At the ML-r2SCAN+rVV10 level, glassy Nb0.85Mg0.15O2.275 (remark: a learned potential made the glass) shows an average distance between bonded atoms of 1.969 Å.
According to ML-r2SCAN+rVV10, glassy Hf0.8Al0.2OxNy (N/(N+O) = 0.18) (remark: a learned potential made the glass) has an average distance between bonded atoms of 2.074 Å.